Estimates for ideal, clean interfaces

ML-r2SCAN+rVV10 gives V3B4(112) [Immm] on Th(100) [Fm-3m] a separation work of 3.19 J/m².
ML-r2SCAN+rVV10 predicts that Fm-3m KI(100) on I41/a SrMoO4(001) has a separation work of 0.26 J/m².